* YNi3/GaSb (100): ML-r²SCAN interface energy per unit area -0.1 J m-2
* Pmmn Ag3Sn(100) on I-4 BAsO4(100): ML-r2SCAN+rVV10 (remark: this method failed a lab check) work of separation 0.3 J m-2